amorphous Mo34Y27Hf25Si14 oxide
functional: ML-r2SCAN+rVV10
remark: a learned potential made the glass
Young's modulus: 83 GPa

In1 Ni5 Sn4 (space group P4/mmm, tetragonal), (110) face
functional: ML-r2SCAN
adsorption energy of OH by r2SCAN: -0.06 eV

Sr5Cu12HgAs6Se24 (space group C2)
functional: ML-r2SCAN
shear modulus: 18.1 GPa

Mg5ScMnAl2RhAu16 (space group P4mm)
functional: ML-r2SCAN
estimated band gap: 0.00 eV

a-Ni75P12Zr13
functional: ML-r2SCAN
remark: a learned potential made the glass
density: 8.22 g/cm³

cubic In2O3(110) grown on chalcopyrite CaGeN2(100)
functional: ML-r2SCAN+rVV10 with HSE06 band edges
valence offset (film less substrate): -1.62 eV

Bi3 Os1 Th4 (space group P2/c, monoclinic), Bi and Os on each other's sites, charge: 0
functional: ML-r2SCAN
energy to exchange two nearby atoms: 1.54 eV

WGe2/AlN(10-10) stack
functional: ML-r2SCAN with HSE06 band edges
remark: this method failed a lab check
electron barrier: 2.38 eV

Ag2 Sc3 Zn7 (space group R-3m, rhombohedral)
functional: ML-r2SCAN
shear modulus: 47.5 GPa

Al1 Cs2 Na1 Sb2 (space group Ibam, orthorhombic)
functional: ML-r2SCAN+rVV10
mean electron mass: 0.60 electron masses

interface between Os(0001) and YAlO3(001)
functional: ML-r2SCAN+rVV10
remark: this method failed a lab check
work of separation: 1.71 J/m²

B3 Hf1 Sc1 (space group Cmcm, orthorhombic), (001) face
functional: ML-r2SCAN
work function: 3.54 eV